Machine-learning estimates for known or invented materials (not first-principles results)

Within ML-DFT (r2SCAN), LaAsP in Cc is found to have a C13 of 39 GPa. Sc3NiIr2Ti3 in P-62m was studied in ML-DFT (r2SCAN), where its C13 equals 112 GPa. YLaIn₆ in P4/mmm was studied in ML-DFT (r2SCAN), where its C13 equals 39 GPa. Se₃Sn in I4/mmm was studied in ML-DFT (r2SCAN), where its C13 equals 26 GPa. Within ML-DFT (r2SCAN), Cr₄As₃Se₅ in R3 is found to have a C13 of 42 GPa. Within ML-r²SCAN+rVV10, C₆H₁₅PO₈ in P2₁ is found to have a C13 of 13 GPa. Within ML-DFT (r2SCAN), HgLu2SiAs4 in Immm is found to have a C13 of 50 GPa. Within ML-DFT (r2SCAN), Sc₃MgAl₁₂ in P4/mmm is found to have a C13 of 46 GPa. SrTi(AsO₄)₂ in Cm was studied in ML-DFT (r2SCAN), where its C13 equals 34 GPa. Zn₂WP₆ in P6/mmm was studied in ML-DFT (r2SCAN), where its C13 equals 52 GPa. Within ML-DFT (r2SCAN), Hf2RuAu6 in C2/m is found to have a C13 of 135 GPa. Within ML-r²SCAN+rVV10, C₂H₆ClI₂ in P1̄ is found to have a C13 of 6 GPa. Within ML-DFT (r2SCAN), La₄Ag₃O₄Se₄ in I4̄2m is found to have a C13 of 46 GPa. Within ML-DFT (r2SCAN), Ho3Zr3In3GePt2 in I4/mmm is found to have a C13 of 69 GPa. Dy₂Y₂CuNiRh₂ in P6̄m2 was studied in ML-DFT (r2SCAN), where its C13 equals 71 GPa. Within ML-DFT (r2SCAN), YAuGa in Imm2 is found to have a C13 of 67 GPa. Within ML-DFT (r2SCAN), RhPt6Sn in P4/mmm is found to have a C13 of 201 GPa. Ba₃Zn₉Al₂ in Immm was studied in ML-DFT (r2SCAN), where its C13 equals 25 GPa. Within ML-DFT (r2SCAN), CdGeAsN in Cc is found to have a C13 of 61 GPa. PdY₃S₆ in R3̄ was studied in ML-DFT (r2SCAN), where its C13 equals 50 GPa. Within ML-DFT (r2SCAN), In5Ir6Ga in Immm is found to have a C13 of 165 GPa. CaNP₂ in P1̄ was studied in ML-DFT (r2SCAN), where its C13 equals 30 GPa. Within ML-DFT (r2SCAN), ZrPdAuGa in P6₃mc is found to have a C13 of 108 GPa. Within ML-r²SCAN+rVV10, Pd₂Ta₃ in R3̄c is found to have a C13 of 156 GPa. Within ML-DFT (r2SCAN), Sr₉Be₆Se₅ in Pmmm is found to have a C13 of 23 GPa. Within ML-r²SCAN+rVV10, In₄Ga₈O₁₅(AsO₄)₂ in P321 is found to have a C13 of 113 GPa. Within ML-DFT (r2SCAN), BaSr₂Ni in Pnna is found to have a C13 of 10 GPa. CoV₂Se₄S₂ in C2/m was studied in ML-r²SCAN+rVV10, where its C13 equals 23 GPa. Within ML-r²SCAN+rVV10, Cs₄Pb₈Sn in I4mm is found to have a C13 of 5 GPa. Within ML-DFT (r2SCAN), Y₂V₂Ir₂ZnAl in P4̄m2 is found to have a C13 of 103 GPa. BaCo4In2Ge4 in I-42m was studied in ML-DFT (r2SCAN), where its C13 equals 57 GPa. YLaCu₂Ga₂ in P3̄m1 was studied in ML-DFT (r2SCAN), where its C13 equals 53 GPa.